Rough figures, taken from calculations and perturbed at random.

We consider an Al dopant on a Hf site next to a F dopant on an O site in polar orthorhombic hafnia (Pca2_1), for which the approximate r2SCAN binding energy E_b for Al_Hf (q = 0) + F_O (q = +1) ⇌ (Al_Hf-F_O) (q = +1) (> 0 is attractive) is about 0.02 eV.
System: a Zn dopant on an Al site next to a Cu interstitial defect in alpha-aluminum oxide (R-3c) (remark: Zn_Al–Cu_i can rearrange into a lower defect); functional: approximate HSE06; binding energy E_b for Zn_Al (q = -1) + Cu_i (q = +2) ⇌ (Zn_Al-Cu_i) (q = +1) (> 0 is attractive): 1.35 eV.
For a C dopant on an O site next to a Si dopant on a Hf site in polar orthorhombic hafnia (Pca2_1), we find the approximate PBE0 binding energy E_b for C_O (q = -2) + Si_Hf (q = 0) ⇌ (C_O-Si_Hf) (q = -2) (> 0 is attractive) to be about 1.23 eV.
For reference, the approximate HSE06 binding energy E_b for Fermi energy at mid-gap (> 0 is attractive) for a N dopant on a P site next to a S dopant on a P site in gallium phosphide is -0.23 eV.
Question: For a Sb dopant on a Sn site next to a Ta dopant on a Sn site in rutile tin dioxide, what is the binding energy E_b for Sb_Sn (q = +1) + Ta_Sn (q = +1) ⇌ (Sb_Sn-Ta_Sn) (q = +2) (> 0 is attractive) in approximate PBE0? Answer: about -0.07 eV.
The predicted binding energy E_b for As_Si (q = +1) + N_O (q = -1) ⇌ (As_Si-N_O) (q = 0) (> 0 is attractive) for an As dopant on a Si site next to a N dopant on an O site in α-quartz silica (P3_221), using approximate HSE06, is about 2.9 eV.
Within approximate r2SCAN, the binding energy E_b for La_Zr (q = -1) + H_i (q = -1) ⇌ (La_Zr-H_i) (q = -2) (> 0 is attractive) for a La dopant on a Zr site next to a H interstitial defect in baddeleyite (zirconium dioxide) comes to -0.08 eV.
System: Li on Mg's site next to Li on Mg's site in MgO (Fm-3m); functional: approximate PBE0; binding energy E_b for Li_Mg (q = -1) + Li_Mg (q = -1) ⇌ (Li_Mg-Li_Mg) (q = -2) (> 0 is attractive): about -0.3 eV.
The approximate HSE06 number for the binding energy E_b for Al_Si (q = -1) + B_C (q = 0) ⇌ (Al_Si-B_C) (q = -1) (> 0 is attractive) of Al on Si's site next to B on C's site in 4H-SiC (P63mc) is 0.3 eV.
For a C dopant on an As site next to a Zn dopant on a Ga site in gallium arsenide, the approximate r2SCAN binding energy E_b for C_As (q = -1) + Zn_Ga (q = -1) ⇌ (C_As-Zn_Ga) (q = -2) (> 0 is attractive) is about -0.6 eV.
Approximate r2SCAN | F on O's site next to N on O's site in monoclinic ZrO2 (P21/c) | binding energy E_b for F_O (q = +1) + N_O (q = -1) ⇌ (F_O-N_O) (q = 0) (> 0 is attractive) | 0.32 eV
For a H interstitial defect next to a H interstitial defect in h-boron nitride (P6_3/mmc), we find the approximate HSE06 binding energy E_b for H_i (q = -1) + H_i (q = -1) ⇌ (H_i-H_i) (q = -2) (> 0 is attractive) to be -0.9 eV.
The approximate r2SCAN result for the binding energy E_b for Al_Hf (q = -1) + Va_O (q = -2) ⇌ (Al_Hf-Va_O) (q = -3) (> 0 is attractive) of Al on Hf's site next to a vacancy of O in HfZrO4 (Pc, an ordered alloy) is about -0.9 eV.
For the binding energy E_b for C_As (q = -1) + S_As (q = +1) ⇌ (C_As-S_As) (q = 0) (> 0 is attractive) for a C dopant on an As site next to a S dopant on an As site in gallium arsenide, the approximate HSE06 value is about 0.22 eV.
Evaluating the binding energy E_b for Na_Cu (q = 0) + Na_Cu (q = 0) ⇌ (Na_Cu-Na_Cu) (q = 0) (> 0 is attractive) for a Na dopant on a Cu site next to a Na dopant on a Cu site in cuprite (copper(I) oxide) with approximate r2SCAN gives 0.49 eV.
For the binding energy E_b for Be_Ga (q = 0) + Si_Ga (q = +1) ⇌ (Be_Ga-Si_Ga) (q = +1) (> 0 is attractive) for Be on Ga's site next to Si on Ga's site in β-Ga2O3 (C2/m), the approximate HSE06 value is -0.38 eV.
Result for a C dopant on an O site next to a vacant O site in α-aluminum oxide (R-3c) (remark: C_O–v_O(+5) can rearrange into a lower defect; C_O–v_O(+5) may not be converged), approximate r2SCAN level, binding energy E_b for C_O (q = +3) + Va_O (q = +2) ⇌ (C_O-Va_O) (q = +5) (> 0 is attractive): -1.5 eV.
Based on approximate r2SCAN, the binding energy E_b for F_O (q = +1) + Va_O (q = +1) ⇌ (F_O-Va_O) (q = +2) (> 0 is attractive) for a F dopant on an O site next to a vacant O site in A-lanthana is estimated at about -0.03 eV.
